Rough figures, taken from calculations and perturbed at random

zircon-type ZrSiO4, interstitial chlorine diffusion, +1 charge state | approximate DFT-r2SCAN | migration energy barrier along the [0 0 1] direction: 0.97 eV
Si2N2O (space group Cmc21), Ti migration by the interstitial mechanism, orthorhombic, charge +2, unpaired electrons: 2 | approximate DFT-r2SCAN | migration energy barrier along the [0 0 1] direction: 0.74 eV